{"formula": "MgAg6BiRhBr6F8", "sg": "P21", "xc": "ML-r2SCAN", "remark": "without LO-TO splitting", "highest phonon wavenumber at q = 0 (without LO–TO splitting) [cm-1]": 463}